Approximate values from a learned model (not simulated directly)

Calculations on B1 Mg5 Rh4 (space group C2/m, no. 12) with ML-r2SCAN+rVV10 yield a L* (CIELAB colour) of 78.7.
Calculations on La4 N1 Pb1 S4 Se5 Y8 (space group P-6m2, no. 187) with ML-r2SCAN+rVV10 yield a L* (CIELAB colour) of 61.9.
With ML-r2SCAN, we obtain for Au1 Ba2 In1 Mg8 (space group R-3, no. 148) a L* (CIELAB colour) of 85.8.
Calculations on B36 Ge1 Ta4 V15 (space group C2/m, no. 12) with ML-r2SCAN yield a L* (CIELAB colour) of 78.8.
Calculations on As2 F1 Ni6 (space group P-62m, no. 189) with ML-r2SCAN yield a L* (CIELAB colour) of 77.6.
Calculations on Au2 Sb1 Sr2 (space group C2/c, no. 15) with ML-r2SCAN+rVV10 yield a L* (CIELAB colour) of 74.9.
With ML-r2SCAN, we obtain for Nb6ZnAg (space group Pm-3) a L* (CIELAB colour) of 83.5.
Calculations on Cr12 Hf6 In1 Ni2 Zr1 (space group Imm2, no. 44) with ML-r2SCAN yield a L* (CIELAB colour) of 79.1.